Approximate values from a learned model for real and hypothetical materials:

At the ML-DFT-r2SCAN level, Pr3IrAs3 (space group Cmcm) shows a ρλ product along the least favorable axis of 76 ×10⁻¹⁶ Ω m².

According to ML-DFT-r2SCAN, SrIr2Si2 (space group C2/m) has a ρλ product along the least favorable axis of 33.1 ×10⁻¹⁶ Ω m².

According to ML-DFT-r2SCAN, Hf6PdSe2 (space group P-62m) has a ρλ product along the least favorable axis of 75 ×10⁻¹⁶ Ω m².

According to ML-DFT-r2SCAN, Pd7Si4Ga (space group P-3m1) has a ρλ product along the least favorable axis of 21.7 ×10⁻¹⁶ Ω m².

According to ML-DFT-r2SCAN, Hf2ZnNi2Rh3 (space group C222) has a ρλ product along the least favorable axis of 21.4 ×10⁻¹⁶ Ω m².

According to ML-DFT-r2SCAN, Nb2W4Mo (space group P1) has a ρλ product along the least favorable axis of 11.0 ×10⁻¹⁶ Ω m².

At the ML-DFT-r2SCAN level, BaGaGe (space group P6_3/mmc) shows a ρλ product along the least favorable axis of 45.5 ×10⁻¹⁶ Ω m².

At the ML-DFT-r2SCAN level, Ca2Ir2Sn (space group Immm) shows a ρλ product along the least favorable axis of 32.0 ×10⁻¹⁶ Ω m².

At the ML-DFT-r2SCAN level, Zr2InGaBi2Au7 (space group P-4m2) shows a ρλ product along the least favorable axis of 38.5 ×10⁻¹⁶ Ω m².

According to ML-DFT-r2SCAN, LaMg3Al7Ag5 (space group R-3m) has a ρλ product along the least favorable axis of 25.6 ×10⁻¹⁶ Ω m².

According to ML-DFT-r2SCAN, Mn2Ni3Al3 (space group Pmmm) has a ρλ product along the least favorable axis of 16.8 ×10⁻¹⁶ Ω m².

According to ML-DFT-r2SCAN, ThGa2Sn3Au (space group P6/mmm) has a ρλ product along the least favorable axis of 22.4 ×10⁻¹⁶ Ω m².

According to ML-DFT-r2SCAN, SrPuSc4Be4Co10 (space group P3m1) has a ρλ product along the least favorable axis of 54 ×10⁻¹⁶ Ω m².

At the ML-DFT-r2SCAN level, Sc2Hf4Ta2C7 (space group R-3m) shows a ρλ product along the least favorable axis of 37.5 ×10⁻¹⁶ Ω m².

According to ML-DFT-r2SCAN, Y4ZnCuAg6Sn8 (space group P4/mmm) has a ρλ product along the least favorable axis of 55 ×10⁻¹⁶ Ω m².

According to ML-DFT-r2SCAN, CaSr2Si9 (space group R-3m) has a ρλ product along the least favorable axis of 61 ×10⁻¹⁶ Ω m².

According to ML-DFT-r2SCAN, TiNiRhCu (space group Pmmm) has a ρλ product along the least favorable axis of 37.3 ×10⁻¹⁶ Ω m².

According to ML-DFT-r2SCAN, ZrTi13In2Ga2Ru (space group Cmce) has a ρλ product along the least favorable axis of 42.8 ×10⁻¹⁶ Ω m².

According to ML-DFT-r2SCAN, Ta2NiRh5 (space group Pbam) has a ρλ product along the least favorable axis of 15.1 ×10⁻¹⁶ Ω m².

According to ML-DFT-r2SCAN, Rh4Ir3Cu (space group C2/m) has a ρλ product along the least favorable axis of 11.7 ×10⁻¹⁶ Ω m².

According to ML-DFT-r2SCAN, TbNGe3 (space group P63/mmc) has a ρλ product along the least favorable axis of 58 ×10⁻¹⁶ Ω m².

According to ML-DFT-r2SCAN, SrNi2Ge2N (space group I4/mmm) has a ρλ product along the least favorable axis of 27.3 ×10⁻¹⁶ Ω m².

At the ML-DFT-r2SCAN level, YCu10Pt2 (space group Fmmm) shows a ρλ product along the least favorable axis of 15.8 ×10⁻¹⁶ Ω m².

According to ML-DFT-r2SCAN, LiNb4N2S (space group P-6m2) has a ρλ product along the least favorable axis of 42.1 ×10⁻¹⁶ Ω m².

According to ML-DFT-r2SCAN, Ti5Zn2As (space group I4/mcm) has a ρλ product along the least favorable axis of 31.9 ×10⁻¹⁶ Ω m².

At the ML-DFT-r2SCAN level, Hf6Zr13AlSn2Rh2 (space group I4/mmm) shows a ρλ product along the least favorable axis of 27.3 ×10⁻¹⁶ Ω m².

According to ML-DFT-r2SCAN, CeMg2Ni9 (space group R-3m) has a ρλ product along the least favorable axis of 21.6 ×10⁻¹⁶ Ω m².

At the ML-DFT-r2SCAN level, SPt2Hf8 (space group C2/m) shows a ρλ product along the least favorable axis of 35.3 ×10⁻¹⁶ Ω m².

At the ML-DFT-r2SCAN level, LaNiPtCr (space group P-6m2) shows a ρλ product along the least favorable axis of 40.7 ×10⁻¹⁶ Ω m².

At the ML-DFT-r2SCAN level, Sc2As2Si (space group Cmcm) shows a ρλ product along the least favorable axis of 69 ×10⁻¹⁶ Ω m².

At the ML-DFT-r2SCAN level, SeSr3Ir (space group P1) shows a ρλ product along the least favorable axis of 152 ×10⁻¹⁶ Ω m².

At the ML-DFT-r2SCAN level, LaRh4Au6 (space group I-42m) shows a ρλ product along the least favorable axis of 23.8 ×10⁻¹⁶ Ω m².